# Output of a DFT surrogate (not first-principles results)

According to ML-r2SCAN, TbZr2TiPbC3 (P63mc, no. 186) (remark: 4f levels left out) has an estimated band gap Eg of 0.00 eV.
According to ML-r2SCAN, the La-Zn-In compound La8ZnIn3 (Cmc21, no. 36) has an estimated band gap Eg of 0.00 eV.